{"formula": "Ti4CuC2Sb", "sg": "R-3m", "xc": "ML-r2SCAN meta-GGA", "transverse acoustic velocity [km/s]": 3.4}
{"formula": "CuNi4BiS6", "sg": "R3m", "xc": "ML-r2SCAN meta-GGA", "formation enthalpy with spin-orbit coupling [eV atom⁻¹]": -0.4}
{"formula": "Al1 Pd4 Zn2", "sg": "Immm", "xc": "ML-r2SCAN meta-GGA", "ρ × λ (worst axis) [×10⁻¹⁶ Ω m²]": 16}
{"formula": "Ba2 C6 N6 O6 Ra1", "sg": "R-3", "case": "absolute temperature 300 K", "xc": "ML-r2SCAN meta-GGA", "coherence contribution to lattice thermal conductivity in percent": 13}
{"formula": "C3 Se4 Te2", "sg": "C2/m", "xc": "ML-r2SCAN meta-GGA", "stiffness matrix element C13 [GPa]": 8}
{"formula": "Be2 Pt1", "sg": "I4/mmm", "xc": "ML-r2SCAN meta-GGA", "total magnetic moment per atom [Bohr magnetons per atom]": 0.00}
{"formula": "Cu2 Ga5 Rh3 Ti3", "sg": "P-6", "xc": "ML-r2SCAN meta-GGA", "maximum plasma frequency [eV]": 2.8}
{"formula": "Ti7Ag", "sg": "P4/mmm", "xc": "ML-r2SCAN meta-GGA", "Debye temperature [K]": 360}